Predictions of a model fitted to DFT for real and hypothetical materials:

| Formula | Space group | Case | Method | Remark | Result |
|---|---|---|---|---|---|
| MnMoO4 | Pnma | - | ML-DFT (r2SCAN) | - | predicted energy gap 2.00 eV |
| C10H22PbN4O16P4 | P-1 | - | ML-r²SCAN+U+rVV10 | - | formation energy -0.94 eV per atom |
| monoclinic lutetium titanate (Lu2Ti2O7) | C2/m | - | ML-DFT (r2SCAN) | - | static k value 13.7 |
| Zn2NiTeO6 | R-3 | (10-14) surface | ML-DFT (r2SCAN) | - | γ_surf 1.20 J/m^2 |
| LiYF4(101)/CuZn(110) interface | - | - | ML-r²SCAN+rVV10 with HSE06 band edges | - | n-type barrier height 4.14 eV |
| trigonal In4Te3Rh2O18 | P3 | - | ML-r²SCAN+U | - | formation energy -1.43 eV per atom |
| VAsF | P21/m | - | ML-DFT (r2SCAN) | - | shear modulus G 30.0 GPa |
| triclinic lithium aluminum tin fluoride LiAlSn2F12 | P-1 | V_{Al}⁰, Al-rich chemical potentials | ML-DFT (r2SCAN) | - | formation energy 16.49 eV |
| orthorhombic C3H4AgN3 | Pna2_1 | V_{Ag} | ML-hybrid DFT (HSE06) | further charges may be stable | (0/1-) defect level above the top of the valence band 1.21 eV |
| orthorhombic potassium lithium silver telluride K2LiAgTe2 | Ibam | - | ML-r²SCAN+rVV10 | - | predicted energy gap 2.06 eV |
| monoclinic silver aluminum selenide AgAl5Se8 | C2 | - | ML-hybrid DFT (HSE06) | - | predicted energy gap 2.25 eV |
| orthorhombic ordered BaSe0.8S0.2 | Immm | - | ML-hybrid DFT (HSE06) | - | ε_∞ 4.57 |